RaPtH6 (space group No. 166)
functional: ML-r2SCAN
hole effective mass: 0.92 m0

Ni4TaNb4Sb3O24 (space group No. 2)
functional: ML-r2SCAN+U+rVV10
hole effective mass: 5.6 m0

GdDyPaNbO8 (space group No. 166)
functional: ML-r2SCAN
hole effective mass: 1.59 m0

C20H14N6PdS4 (space group No. 2)
functional: ML-r2SCAN+rVV10
hole effective mass: 7.1 m0

Ba8Sb5Cl (space group No. 82)
functional: ML-r2SCAN+rVV10
hole effective mass: 0.75 m0

Sr6H8Ag2N4O6Se (space group No. 2)
functional: ML-r2SCAN+rVV10
hole effective mass: 4.0 m0

Sr3Ta2Ti6Zn4O24 (space group Cmm2)
functional: ML-r2SCAN
hole effective mass: 2.67 m0

gallium tantalate (space group No. 30)
functional: ML-r2SCAN
hole effective mass: 3.01 m0

Ni4Si4O13 (space group No. 2)
functional: ML-r2SCAN+U
hole effective mass: 14.9 m0

C14H14ClNO2S (space group P-1)
functional: ML-r2SCAN+rVV10
hole effective mass: 11.1 m0

C12H16MnO7P (space group P-1)
functional: ML-r2SCAN+rVV10
hole effective mass: 29.0 m0

Ra6Bi2Al12Se27 (space group R3)
functional: ML-r2SCAN
hole effective mass: 6.0 m0